These calculated values have been blurred a little, so none is exact.

For 1L-Bi₂Te₃/1L-MoSSe, the CBO (Bi₂Te₃ relative to MoSSe) at the approximate r²SCAN+rVV10 with HSE06 band edges level of theory is about -1.38 eV.
Approximate HSE | cadmium substituted for gallium or indium at the interface between In₀.₂₅Ga₀.₇₅As and the GaAs(001) substrate (1.56×10¹⁴ per cm²) | partition energy in In₀.₂₅Ga₀.₇₅As relative to GaAs | -0.3 eV
The short answer is that the approximate r²SCAN+rVV10 with HSE06 band edges VBO (Sc₂Se₃ relative to GaSb) for Sc₂Se₃(001) on top of GaSb(110) is about -1.15 eV.
For Mg at the Ti position in anatase titanium dioxide (I4₁/amd), the metastable (2-/1-) defect level below the bottom of the conduction band at the approximate HSE level of theory is about 3.11 eV.
For 1L-MoSe₂/1L-ZrS₂ (remark: this method failed a lab check: barrier for holes), approximate r²SCAN+rVV10 with HSE06 band edges gives the VBO (ZrS₂ relative to MoSe₂) as -0.9 eV.
The approximate HSE result for the highest solute-jump saddle-point energy Esp of the In–vacancy pair moving on the Cd sublattice in cadmium telluride (CdTe) (charge state -1) is 0.9 eV.
